Compound  Space group  System  Method  Remark  Result
B6Sb3Te3As10  P4_2/mnm  -  ML-r2SCAN+rVV10  -  predicted E_gap 0.00 eV
Ag8Ga7AlSe8S8  P1  (-111) surface plane  ML-DFT-r2SCAN  -  surface energy 0.41 J m⁻²
a-Sn0.93P0.07  -  -  ML-r2SCAN with HSE06's shift  a learned potential made the glass; this method failed a lab check  predicted band gap energy by the Tauc method 0.38 eV
orthorhombic TiSi (001)/cubic InP (110)  -  -  ML-r2SCAN+rVV10  this method failed a lab check  work of separation 1.42 J m⁻²
MgZnSe2  Cm  Mg and Zn on each other's sites, charge: 0  ML-r2SCAN+rVV10  -  energy cost of swapping two nearby atoms -0.06 eV
Cs3LiCu2Te2S  Cmcm  Lu on Cu's site  an ML model of the study of a defect (r2SCAN, against HSE06's band edges)  further charges may be stable  defect formation enthalpy at mid-gap EF under the growth conditions most favourable to the defect 3.74 eV
Cu3In2(AsO4)4  P2_1/c  -  ML-DFT-HSE06  -  high-frequency relative permittivity 3.37
Y3Hf2ZrN6  C2/m  -  ML-DFT-r2SCAN  -  predicted E_gap 0.00 eV
a-Al2O3 with a crystalline Hf3Ti metal gate  -  -  ML-DFT-r2SCAN  a learned potential made the glass; this method failed a lab check  gate electrode EWF 3.59 eV
MoSeS (molybdenum sulfide selenide)  P-6m2  Ta_Mo  ML-r2SCAN+rVV10 with HSE06 band edges  further charges may be stable  ε(1+/0) − Ev 0.01 eV
amorphous P2O5 on Si  -  -  ML-r2SCAN with hybrid band edges  a learned potential made the glass; this method failed a lab check  CBO (insulator relative to the semiconductor) 3.93 eV
a-Zr0.8Ta0.2O2.1/MoS2 monolayer interface  -  -  ML-r2SCAN with hybrid band edges  a learned potential made the glass; this method failed a lab check  CBO (insulator relative to the semiconductor) 1.65 eV
Im-3m Nb(111) on Fm-3m BaSe(100)  -  -  ML-r2SCAN+rVV10 with HSE06 band edges  this method failed a lab check  Schottky barrier Φn 0.22 eV
Li6WN4  P42/nmc  -  ML-DFT-HSE06  -  predicted E_gap 4.31 eV
Ba5Mo5As2P3O20F5  P-1  -  ML-r2SCAN+U+rVV10  -  shear modulus 32.7 GPa
Zr3TiN4  Pm-3m  -  ML-DFT-r2SCAN  -  intrinsic resistivity at 300 K 22.5 micro-ohm cm